Estimates, from a fitted model

Columns: ML-estimated bulk modulus K [GPa]; ML-estimated room-temperature thermal conductivity [W m⁻¹ K⁻¹]; ML-estimated Debye temperature [K]
SmMn2O4 139, 2.43, 438
B5F21Sm2 31.3, 2.49, 306
Co2.67Al0.33O4 227, 8.9, 566
H2NiO5Se 54, 3.06, 403
Al2N2Tm 160, 30.9, 555
H1.95F0.05 1.17, 3.35, 148
OP3 (I-4) 22.0, 7.8, 318
BiNO2Pb 83, 1.99, 231